# Machine-learning estimates for possibly hypothetical materials (not first-principles results)

Formula & Space group & System & Method & Remark & Result \\
\hline
LaCoSb2S6 & C2/c & Co on the Sb site, Δμ at the growth limit of lowest defect ΔHf & ML-r2SCAN+rVV10 with HSE06 band edges & further charges may be stable & E_form (EF at midgap) 1.26 eV \\
ordered Sb2Se1.5S1.5 & Pmc21 & interstitial Br & an ML model of the study of a defect (r2SCAN+rVV10, against HSE06's band edges) & further charges may be stable & defect formation enthalpy at mid-gap EF under the growth conditions most favourable to the defect 1.42 eV \\
Sr4Sb2Te & I-42d & O incorporated on the Sb sublattice, Δμ at the growth limit of lowest defect ΔHf & ML-r2SCAN+rVV10 with HSE06 band edges & further charges may be stable & E_form (EF at midgap) 1.86 eV \\
BaNbSbO6 & P-31c & interstitial H, Δμ at the growth limit of lowest defect ΔHf & ML-r2SCAN with HSE06 band edges & further charges may be stable & E_form (EF at midgap) -0.33 eV \\
B7AsP6 & R3 & interstitial Fe & an ML model of the study of a defect (r2SCAN, against HSE06's band edges) & further charges may be stable & defect formation enthalpy at mid-gap EF under the growth conditions most favourable to the defect 4.35 eV \\
Ba2Si3S8 & P21/c & missing S atom, Δμ at the growth limit of lowest defect ΔHf & ML-r2SCAN with HSE06 band edges & further charges may be stable & E_form (EF at midgap) 1.30 eV \\
NaCuHfSeS2 & Cmcm & Pr incorporated on the Cu sublattice, Δμ at the growth limit of lowest defect ΔHf & ML-r2SCAN with HSE06 band edges & further charges may be stable & E_form (EF at midgap) 3.11 eV \\
BaAcAlSe4 & P21/m & As incorporated on the Se sublattice & an ML model of the study of a defect (r2SCAN, against HSE06's band edges) & further charges may be stable & defect formation enthalpy at mid-gap EF under the growth conditions most favourable to the defect 0.89 eV \\
NaTaS2 & P-6m2 & Na on the Ta site, Δμ at the growth limit of lowest defect ΔHf & ML-r2SCAN+rVV10 with HSE06 band edges & further charges may be stable & E_form (EF at midgap) 2.24 eV \\
FrLi4Zn6In3S13 & I-4 & interstitial H, Δμ at the growth limit of lowest defect ΔHf & ML-r2SCAN with HSE06 band edges & further charges may be stable & E_form (EF at midgap) 1.28 eV \\
RbNaSn2As2 & P3m1 & missing Na atom, Δμ at the growth limit of lowest defect ΔHf & ML-r2SCAN+rVV10 with HSE06 band edges & further charges may be stable & E_form (EF at midgap) 0.10 eV \\
Ta3Fe3BiSb2 & P3m1 & Sn incorporated on the Sb sublattice, Δμ at the growth limit of lowest defect ΔHf & ML-r2SCAN with HSE06 band edges & further charges may be stable & E_form (EF at midgap) 0.19 eV \\
ScAsO4 & I41/amd & N on As's site & an ML model of the study of a defect (r2SCAN+rVV10, against HSE06's band edges) & further charges may be stable & defect formation enthalpy at mid-gap EF under the growth conditions most favourable to the defect 5.35 eV \\
lanthanum calcium oxyborate (Ca4LaO(BO3)3) & Cm & Pr incorporated on the Ca sublattice, Δμ at the growth limit of lowest defect ΔHf & ML-r2SCAN with HSE06 band edges & further charges may be stable & E_form (EF at midgap) -0.67 eV \\
KSb2 & C2/m & interstitial Rb, in the growth that favours it most & ML-r2SCAN+rVV10 with HSE06 band edges & further charges may be stable & E_form (EF at midgap) 1.79 eV \\
dibarium trisilicate (Ba2Si3O8) & P21 & Al incorporated on the Si sublattice, Δμ at the growth limit of lowest defect ΔHf & ML-r2SCAN with HSE06 band edges & further charges may be stable & E_form (EF at midgap) 0.35 eV \\